# Predictions of a model fitted to DFT for real and hypothetical materials (not simulated directly)

| crystal | space group | system | functional | remark | result |
|---|---|---|---|---|---|
| monoclinic Rb₁₂AlGe₄NbS₁₈ | No. 8 | interstitial germanium | an ML model of the study of a defect (r2SCAN+rVV10, against HSE06's band edges) | further charges may be stable | defect formation energy E_f (EF at midgap, most favorable chemical potentials) 1.7 eV |
| hexagonal beryllium telluride (BeTe) | No. 186 | oxygen atom occupying a tellurium lattice site, at the defect's most favorable μ limit | ML-r2SCAN with HSE06 band edges | further charges may be stable | formation energy with the Fermi level at midgap 3.0 eV |
| monoclinic scandium zirconium oxide Sc₂ZrO₅ | No. 14 | zinc interstitial | an ML model of the study of a defect (r2SCAN, against HSE06's band edges) | further charges may be stable | defect formation energy E_f (EF at midgap, most favorable chemical potentials) 1.5 eV |
| Ca2TiSnSi2O10 | P-1 | N on O's site, in the growth that favours it most | ML-r2SCAN with HSE06 band edges | further charges may be stable | formation energy with the Fermi level at midgap 3.0 eV |
| B7AlP8 | F-43m | P vacancy, in the growth that favours it most | ML-r2SCAN+rVV10 with HSE06 band edges | further charges may be stable | formation energy with the Fermi level at midgap 4.2 eV |
| tetragonal GdCu₂AlCr₈S₁₆ | No. 115 | chromium on the aluminum site | an ML model of the study of a defect (r2SCAN, against HSE06's band edges) | further charges may be stable | defect formation energy E_f (EF at midgap, most favorable chemical potentials) 0.6 eV |
| monoclinic sodium monosilicide (NaSi) | No. 15 | germanium atom occupying a silicon lattice site, at the defect's most favorable μ limit | ML-r2SCAN with HSE06 band edges | further charges may be stable | formation energy with the Fermi level at midgap 0.0 eV |
| SrGe2As2 | P42mc | Sr vacancy, in the growth that favours it most | ML-r2SCAN+rVV10 with HSE06 band edges | further charges may be stable | formation energy with the Fermi level at midgap 0.2 eV |
| MgTiN2 | P4/nmm | S on N's site, in the growth that favours it most | ML-r2SCAN with HSE06 band edges | further charges may be stable | formation energy with the Fermi level at midgap 1.4 eV |
| orthorhombic CdIn₄Co₂Sb₄Pd₂Se₉ | No. 59 | cadmium vacancy, at the defect's most favorable μ limit | ML-r2SCAN+rVV10 with HSE06 band edges | further charges may be stable | formation energy with the Fermi level at midgap 0.7 eV |
| TiGeO4 | Cmmm | Mn on Ti's site | an ML model of the study of a defect (r2SCAN, against HSE06's band edges) | further charges may be stable | defect formation energy E_f (EF at midgap, most favorable chemical potentials) 0.0 eV |
| monoclinic Ba₂ZnSi₂O₇ | No. 15 | silver interstitial, at the defect's most favorable μ limit | ML-r2SCAN with HSE06 band edges | further charges may be stable | formation energy with the Fermi level at midgap 2.3 eV |
| orthorhombic silver bismuth indium sulfide AgBi₂InS₅ | No. 36 | dysprosium atom occupying a bismuth lattice site, at the defect's most favorable μ limit | ML-r2SCAN with HSE06 band edges | further charges may be stable | formation energy with the Fermi level at midgap 0.5 eV |
| rhombohedral HgZnSeS | No. 160 | magnesium atom occupying a selenium lattice site, at the defect's most favorable μ limit | ML-r2SCAN+rVV10 with HSE06 band edges | further charges may be stable | formation energy with the Fermi level at midgap 1.8 eV |
| rhombohedral CdNdSbSe | No. 160 | antimony vacancy, at the defect's most favorable μ limit | ML-r2SCAN+rVV10 with HSE06 band edges | further charges may be stable | formation energy with the Fermi level at midgap 1.6 eV |
| Ga2TeSe2 | I41md | N on Se's site, in the growth that favours it most | ML-r2SCAN+rVV10 with HSE06 band edges | further charges may be stable | formation energy with the Fermi level at midgap 1.7 eV |
| Ge2Te3 | R-3 | Ge vacancy, in the growth that favours it most | ML-r2SCAN with HSE06 band edges | further charges may be stable | formation energy with the Fermi level at midgap 0.9 eV |
| trigonal hafnium(IV) sulfide (HfS₂) | No. 164 | lithium interstitial, at the defect's most favorable μ limit | ML-r2SCAN+rVV10 with HSE06 band edges | further charges may be stable | formation energy with the Fermi level at midgap -0.8 eV |
| rhombohedral zinc metatitanate (ZnTiO₃) | No. 161 | hydrogen interstitial, at the defect's most favorable μ limit | ML-r2SCAN with HSE06 band edges | further charges may be stable | formation energy with the Fermi level at midgap 0.4 eV |
| hexagonal cadmium monosulfide (CdS) | No. 186 | selenium interstitial | an ML model of the study of a defect (r2SCAN, against HSE06's band edges) | further charges may be stable | defect formation energy E_f (EF at midgap, most favorable chemical potentials) 1.8 eV |
| tetragonal ordered Zn₀.₅Cd₀.₅Se | No. 115 | erbium atom occupying a cadmium lattice site, at the defect's most favorable μ limit | ML-r2SCAN+rVV10 with HSE06 band edges | further charges may be stable | formation energy with the Fermi level at midgap 0.6 eV |
| Sr3HfCl10 | Pnna | interstitial Hf, in the growth that favours it most | ML-r2SCAN with HSE06 band edges | further charges may be stable | formation energy with the Fermi level at midgap -0.7 eV |
| tetragonal barium yttrium platinum oxide BaY₂PtO₅ | No. 127 | oxygen vacancy, at the defect's most favorable μ limit | ML-r2SCAN with HSE06 band edges | further charges may be stable | formation energy with the Fermi level at midgap 2.4 eV |
| tetragonal Cd₅Ge₃As₁₀ | No. 142 | interstitial germanium, at the defect's most favorable μ limit | ML-r2SCAN with HSE06 band edges | further charges may be stable | formation energy with the Fermi level at midgap 1.9 eV |
| Ba2CdGe2O7 | P-421m | Se on O's site, in the growth that favours it most | ML-r2SCAN with HSE06 band edges | further charges may be stable | formation energy with the Fermi level at midgap 1.2 eV |
| cubic ordered Hg₀.₁₂₅Cd₀.₈₇₅Te | No. 216 | iodine atom occupying a tellurium lattice site, at the defect's most favorable μ limit | ML-r2SCAN+rVV10 with HSE06 band edges | further charges may be stable | formation energy with the Fermi level at midgap 0.3 eV |
| tetragonal copper indium telluride CuIn₅Te₈ | No. 111 | scandium interstitial | an ML model of the study of a defect (r2SCAN+rVV10, against HSE06's band edges) | further charges may be stable | defect formation energy E_f (EF at midgap, most favorable chemical potentials) 1.8 eV |
| monoclinic ordered Mg₀.₁₂₅Zn₀.₈₇₅O | No. 8 | aluminum atom occupying a magnesium lattice site, at the defect's most favorable μ limit | ML-r2SCAN with HSE06 band edges | further charges may be stable | formation energy with the Fermi level at midgap -1.1 eV |
| GaCr7O12 | R-3 | As on Cr's site, in the growth that favours it most | ML-r2SCAN with HSE06 band edges | further charges may be stable | formation energy with the Fermi level at midgap 2.2 eV |
| triclinic C₁₁H₁₅N₃O₅ | No. 2 | hydrogen vacancy, at the defect's most favorable μ limit | ML-r2SCAN with HSE06 band edges | further charges may be stable | formation energy with the Fermi level at midgap 1.6 eV |
| BaYCuSe3 | Cmcm | Zr on Y's site, in the growth that favours it most | ML-r2SCAN+rVV10 with HSE06 band edges | further charges may be stable | formation energy with the Fermi level at midgap 0.1 eV |
| monoclinic Ag₂Ga₂Se₃O | No. 5 | lithium interstitial | an ML model of the study of a defect (r2SCAN, against HSE06's band edges) | further charges may be stable | defect formation energy E_f (EF at midgap, most favorable chemical potentials) 0.9 eV |